| Compound | Theory | n-type SBH [eV] |
|---|---|---|
| Co(0001) in contact with β-gallia-structured Ga2O3(100) | ML-r²SCAN+rVV10 with HSE06 band edges | 0.54 |
| CoAl(110) in contact with Mg-terminated KMgF3(001) | ML-r²SCAN+rVV10 with HSE06 band edges | 4.51 |